Cl14 Rb2 Ti3 U1 [No. 55] was studied in ML-hybrid DFT (HSE06), where its estimated energy band gap equals 1.4 eV.
Within ML-hybrid DFT (HSE06), Ca1 F10 Te2 [No. 15] is found to have an estimated energy band gap of 6.7 eV.
Ca3 Li1 Mg3 S8 Y1 [No. 166] was studied in ML-hybrid DFT (HSE06), where its estimated energy band gap equals 3.4 eV.
Cr4 Gd1 Na1 S8 [No. 31] was studied in ML-hybrid DFT (HSE06), where its estimated energy band gap equals 2.0 eV.
Ca4 O11 Y4 [No. 1] was studied in ML-hybrid DFT (HSE06), where its estimated energy band gap equals 5.4 eV.
CaAu2O6 [P42/mnm] was studied in ML-hybrid DFT (HSE06), where its estimated energy band gap equals 1.7 eV.
Within ML-hybrid DFT (HSE06), Ge7H5SiO5Sr [P-1] is found to have an estimated energy band gap of 1.9 eV.
Sc1 Se4 Tl3 [No. 166] was studied in ML-hybrid DFT (HSE06), where its estimated energy band gap equals 0.0 eV.